Rough figures, taken from calculations and perturbed at random.

According to approximate HSE06 + spin-orbit coupling, the hole barrier from the first layer into the second for the interface of GeSn (3.125% Sn) with ZnMgSe (93.75% Zn), coherently strained to (110)-oriented GaAs equals 1.79 eV.
If approximate HSE06 + spin-orbit coupling is used for the interface of InP with InAlP (68.75% In), coherently strained to (001)-oriented InP, the resulting hole barrier from the first layer into the second is 0.02 eV.
Entry for AlSb/InAs0.8125Sb0.1875 on InAs0.8125Sb0.1875(001): approximate HSE06 + spin-orbit coupling hole barrier from the first layer into the second = about 0.0 eV.
Q: What is the approximate HSE06 + spin-orbit coupling hole barrier from the first layer into the second for the interface of InAlAs (43.75% In) with In0.875Ga0.125As0.5P0.5, coherently strained to (110)-oriented InP? A: -0.16 eV.
Note that the approximate HSE06 + spin-orbit coupling hole barrier from the first layer into the second for the interface of InAlSb (81.25% In) with InSb, coherently strained to (001)-oriented InSb is about 0.03 eV.
Entry for the interface of InP with HgZnSe (43.75% Hg), coherently strained to (110)-oriented InP: approximate HSE06 + spin-orbit coupling hole barrier from the first layer into the second = about 0.14 eV.
The approximate HSE06 + spin-orbit coupling data give the hole barrier from the first layer into the second for the interface of InAlAs (37.5% In) with GaAsSb (50% Sb), coherently strained to (001)-oriented InP as -0.63 eV.
In approximate HSE06 + spin-orbit coupling, the hole barrier from the first layer into the second associated with the interface of CdSSe (12.5% Se) with InP, coherently strained to (110)-oriented InP is about -0.81 eV.
This section concerns the interface of Ba0.5Sr0.5Zr0.25Ge0.75O3 with NaTaO3, coherently strained to (001)-oriented Ba0.5Sr0.5Zr0.25Ge0.75O3, whose hole barrier from the first layer into the second in approximate dielectric-dependent hybrid + spin-orbit coupling is 0.2 eV.
Density functional theory with approximate HSE06 + spin-orbit coupling puts the hole barrier from the first layer into the second for the interface of CdMgSe (68.75% Cd) with CdS0.5625Se0.0625Te0.375, coherently strained to (001)-oriented Zn0.9375Mg0.0625Te at -0.38 eV.
Evaluating the hole barrier from the first layer into the second for PbHf0.25Sn0.75O3/SrZrO3 on BaSnO3(001) with approximate dielectric-dependent hybrid + spin-orbit coupling gives 1.09 eV.
The approximate HSE06 + spin-orbit coupling data give the hole barrier from the first layer into the second for the interface of InP with In0.625Al0.375As0.1875P0.8125, coherently strained to (001)-oriented InP as about -0.22 eV.
Approximate HSE06 + spin-orbit coupling | the interface of In0.0625Ga0.9375As0.625Sb0.375 with GaAsSb (50% Sb), coherently strained to (001)-oriented InAs0.375P0.625 | hole barrier from the first layer into the second | about 0.16 eV
As for the interface of InPSb (25% Sb) with CdSSe (37.5% Se), coherently strained to (110)-oriented CdS0.3125Se0.6875, the hole barrier from the first layer into the second with approximate HSE06 + spin-orbit coupling comes out at about 1.08 eV.
Our approximate dielectric-dependent hybrid + spin-orbit coupling estimate of the hole barrier from the first layer into the second for the interface of β-AlGaO3 with β-(Al0.625Ga0.375)2O3, coherently strained to (001)-oriented β-Al1.25Ga0.75O3 (remark: this method failed a lab check: barrier for holes) is about -0.29 eV.
